Learned estimates of DFT results for possibly hypothetical materials (not simulated directly):

Task: estimate the ML-r²SCAN+rVV10 result for Nb$_3$Mo$_2$ (I4/mmm, #139).
Answer: ΔE$_f$ -0.12 eV atom⁻¹

Q: What does ML-r²SCAN with hybrid band edges give for a film of amorphous MgNO$_3$ on GaAs (remark: a learned potential made the glass; this method failed a lab check)?
A: The electron tunneling barrier is 2.09 eV.

Task: estimate the ML-r2SCAN result for glassy Si-Al-Hf-O-N (cation ratio Si:Al:Hf = 61:30:9, N/(N+O) = 0.5) (remark: a learned potential made the glass).
Answer: static dielectric constant 8.8

Task: estimate the ML-RPBE result for the (210) facet of ThP$_2$ (Pnma, #62).
Answer: adsorption energy of OH calculated with the RPBE functional -0.97 eV

Q: What does ML-r2SCAN give for amorphous Ti86Ge9Sc5 oxide (remark: a learned potential made the glass)?
A: The energy of formation per atom is -2.69 eV atom⁻¹.

Task: estimate the ML-r²SCAN+rVV10 result for cubic ZnS(110)/hexagonal CdSe(10$\bar{1}$0) (remark: this method failed a lab check).
Answer: work of interfacial separation 0.33 J/m²

Q: What does ML-r²SCAN+U+rVV10 give for the (001) facet of LiTi$_2$O$_4$ (P2$_1$/m, #11)?
A: The VBM depth below vacuum is 2.54 eV.

Task: estimate the ML model of a learned potential result for glassy 85.7SiO<sub>2</sub>-11.4Y<sub>2</sub>O<sub>3</sub>-2.9La<sub>2</sub>O<sub>3</sub> (mol%).
Answer: ρ 2.98 g/cm³

Q: What does ML-r²SCAN+rVV10 give for amorphous Ti91W9 oxide (remark: a learned potential made the glass)?
A: The ρ is 4.28 g/cm³.

Q: What does ML-r2SCAN give for Sr in Cu at 750 K?
A: The GB segregation free energy is -1.94 eV.

Q: What does ML-r2SCAN give for Fe$_{12}$Au$_4$C$_9$Tl$_6$ (P31m, #157)?
A: The ΔE$_f$ is 0.11 eV atom⁻¹.

Task: estimate the ML-r2SCAN result for KSn$_2$Co$_4$P$_4$ (I4/mmm, #139).
Answer: B$_0$ 71 GPa

Task: estimate the ML-r2SCAN result for a crystalline MoNbN$_2$/amorphous ZrO$_2$ stack (remark: a learned potential made the glass; this method failed a lab check).
Answer: gate electrode EWF 3.71 eV

Task: estimate the ML-r²SCAN with HSE06 band edges result for interstitial Se in Mg3HgSe4 (Pmn21) (in the growth that favours it most) (remark: further charges may be stable).
Answer: energy of defect formation with the Fermi level at the gap centre 1.37 eV

Task: estimate the ML-r2SCAN result for La$_2$Pd$_5$Ge (I4mm, #107).
Answer: ΔE$_f$ -0.81 eV atom⁻¹

Task: estimate the ML-r2SCAN result for a Rh$_3$Se$_8$ contact to 4H-SiC(0001).
Answer: interface energy E$_{int}$ 1.46 J/m²